# Neural-network predictions for possibly hypothetical materials

[ML-DFT (r2SCAN)] amorphous HfO2/Pt3Ni interface, with 4.5 O/nm² at the interface (remark: a learned potential made the glass; this method failed a lab check): metal gate effective work function = 5.8 eV
[ML-DFT (r2SCAN)] amorphous Al2O3/W3Os interface, with 4.5 O/nm² at the interface (remark: a learned potential made the glass; this method failed a lab check): metal gate effective work function = 4.7 eV
[ML-DFT (r2SCAN)] CoLu on amorphous HfSiO4 (remark: a learned potential made the glass; this method failed a lab check): metal gate effective work function = 3.7 eV
[ML-DFT (r2SCAN)] crystalline TiN on amorphous HfSiO4 with 2 O/nm² between them (remark: a learned potential made the glass; this method failed a lab check): metal gate effective work function = 4.7 eV
[ML-DFT (r2SCAN)] amorphous Al2O3/largely disordered Hf3Al interface (remark: a learned potential made the glass; this method failed a lab check): metal gate effective work function = 3.6 eV
[ML-DFT (r2SCAN)] amorphous HfO2/crystalline TaZrN2 interface (remark: a learned potential made the glass; this method failed a lab check): metal gate effective work function = 4.3 eV
[ML-DFT (r2SCAN)] Mo3Ir on amorphous ZrO2 (remark: a learned potential made the glass; this method failed a lab check): metal gate effective work function = 4.1 eV
[ML-DFT (r2SCAN)] amorphous Al2O3/Sb3Ti interface (remark: a learned potential made the glass; this method failed a lab check): metal gate effective work function = 4.5 eV
[ML-DFT (r2SCAN)] largely disordered ScV on amorphous HfO2 (remark: a learned potential made the glass; this method failed a lab check): metal gate effective work function = 3.4 eV
[ML-DFT (r2SCAN)] amorphous Al2O3/crystalline Mo3NbN4 interface (remark: a learned potential made the glass; this method failed a lab check): metal gate effective work function = 3.6 eV
[ML-DFT (r2SCAN)] amorphous ZrO2/Sb3Hf interface, with 4.5 O/nm² at the interface (remark: a learned potential made the glass; this method failed a lab check): metal gate effective work function = 4.2 eV
[ML-DFT (r2SCAN)] Mo3Re on amorphous ZrO2 (remark: a learned potential made the glass; this method failed a lab check): metal gate effective work function = 4.0 eV